Properties predicted by machine learning for real and hypothetical materials (not simulated directly):

With ML-r²SCAN+rVV10, we obtain for C₂H₁₂Br₂N₈O₁₀Ba (space group P1̄) an electron effective mass of 2.44 electron masses.

Calculations on CaCdSn₂F₁₂ (space group P312) with ML-r²SCAN+rVV10 yield an electron effective mass of 0.65 electron masses.

Calculations on Li₄HfMnO₆ (space group C2) with ML-r²SCAN yield an electron effective mass of 4.3 electron masses.

Calculations on In₄SnS₄ (space group Pa3̄) with ML-r²SCAN, without spin-orbit coupling, over all directions yield an electron effective mass of 0.183 electron masses.

Calculations on NaSrTe2O6(OH) (space group Ama2) with ML-r²SCAN yield an electron effective mass of 0.89 electron masses.

Calculations on CaYInCl₆ (space group P3̄1c) with ML-r²SCAN+rVV10 yield an electron effective mass of 1.72 electron masses.

Calculations on LiMgTiNbO₆ (space group R3) with ML-r²SCAN yield an electron effective mass of 4.9 electron masses.

Calculations on dipotassium monoxide (space group Fm3̄m) with ML-r²SCAN+rVV10 yield an electron effective mass of 0.42 electron masses.

Calculations on K3BH7 (space group Fmm2) with ML-r²SCAN yield an electron effective mass of 1.35 electron masses.

With ML-r²SCAN+rVV10, we obtain for Ba2SiF7 (space group C2/c) an electron effective mass of 2.20 electron masses.

With ML-r²SCAN+U+rVV10, we obtain for Rb₂TlMn₂Cl₇ (space group P4̄2₁m) an electron effective mass of 3.4 electron masses.

Calculations on Cd₃Mg₈SnTe₁₂ (space group P1) with ML-r²SCAN, over all directions yield an electron effective mass of 0.38 electron masses.

With ML-HSE06 with spin-orbit coupling where it matters, over all directions, we obtain for GdGe₂₆Si₂₆Sb (space group R3m) an electron effective mass of 0.31 electron masses.

With ML-r²SCAN, we obtain for Sr₃Al₄Sb₂Te₃O₉ (space group C222₁) an electron effective mass of 0.72 electron masses.

With ML-r²SCAN, we obtain for Na₃Y₃NiO₈ (space group Pnma) an electron effective mass of 2.9 electron masses.

Calculations on Mg2In3CrS8 (space group R-3m) with ML-r²SCAN yield an electron effective mass of 1.34 electron masses.

With ML-r²SCAN, without spin-orbit coupling, over all directions, we obtain for CaRuS₃ (space group R3̄) an electron effective mass of 2.62 electron masses.

With ML-r²SCAN+rVV10, we obtain for C₆H₁₅NbO₂ (space group P1̄) an electron effective mass of 18.5 electron masses.

With ML-r²SCAN, without spin-orbit coupling, over all directions, we obtain for C₄H₈Br₄Si (space group P4̄2₁c) an electron effective mass of 1.38 electron masses.

With ML-r²SCAN+U+rVV10, we obtain for Na₃SnMn₂Cl₉ (space group P1) an electron effective mass of 4.2 electron masses.

With ML-r²SCAN+rVV10, we obtain for C2H12Br4CdN6 (space group C2/c) an electron effective mass of 0.60 electron masses.

Calculations on Na₃NiMg₃O₈ (space group R3̄m) with ML-r²SCAN+U yield an electron effective mass of 2.08 electron masses.

Calculations on Ta14Zn3In2O41 (space group P21) with ML-r²SCAN yield an electron effective mass of 1.36 electron masses.

Calculations on Sr₄AlMoO₈ (space group Cmmm) with ML-r²SCAN+U yield an electron effective mass of 1.86 electron masses.

With ML-r²SCAN, we obtain for Gd(TiO3)F (space group P21/m) an electron effective mass of 6.2 electron masses.

Calculations on LiCa₂I₂Cl₂F (space group P1̄) with ML-r²SCAN+rVV10 yield an electron effective mass of 0.77 electron masses.

Calculations on ClPuBr6 (space group C2/m) with ML-r²SCAN+rVV10 yield an electron effective mass of 7.0 electron masses.

Calculations on BaRaTa₂O₇ (space group P2₁/c) with ML-r²SCAN yield an electron effective mass of 0.89 electron masses.

Calculations on K2MgTe4 (space group I-42d) with ML-r²SCAN yield an electron effective mass of 0.54 electron masses.

Calculations on Ba₃SrGe₂O₈ (space group P3̄m1) with ML-r²SCAN yield an electron effective mass of 0.42 electron masses.

Calculations on Ca₃Ga₂O₆ (space group I4/mmm) with ML-r²SCAN+rVV10 yield an electron effective mass of 0.45 electron masses.

Calculations on Ag₂Zn₃O₄ (space group Cc) with ML-r²SCAN yield an electron effective mass of 0.277 electron masses.